ML-r2SCAN with HSE06 band edges gives the hafnium self-interstitial in sodium hafnium oxide Na6Hf2O7 (C2/c) (defect formation energy minimized over growth conditions) (remark: further charges may be stable) a defect formation energy at the valence band maximum (q = +1) of 1.30 eV.